- ErAgNi in P-62m, (10-10) surface plane: ML-r²SCAN E_surf 1.36 J/m^2